Surrogate-model predictions

crystal; theory; remark; work per unit area to separate the interface into two free surfaces [J m-2]
I4/mmm VNi3(101) on Pbam PbZrO3(001); surrogate r2SCAN+rVV10; this method failed a lab check: work of separation; 2.27
I4/mmm CaO2 (001) on R-3m KErS2 (10-14); surrogate r2SCAN+rVV10; -; 0.62
P4/mmm FePt (100) on Ia-3 Dy2O3 (110); surrogate r2SCAN+rVV10; this method failed a lab check: work of separation; 2.13
Fm-3m PaN (100) on P6/mmm BaAg5 (10-10); surrogate r2SCAN+rVV10; -; 1.88
Pm-3n Nb3Ge (110) on P42/mnm MoO2 (101); surrogate r2SCAN+rVV10; -; 3.56
P4/nmm HfSiS(001) on Pm-3m Na3OCl(110); surrogate r2SCAN+rVV10; this method failed a lab check: work of separation; 0.33
I41/amd YSi2(103) on Cmcm ScGe2(001); surrogate r2SCAN+rVV10; -; 1.64
I-43m Pd16S7 (110) on F-43m CdTe (110); surrogate r2SCAN+rVV10; this method failed a lab check: work of separation; 1.48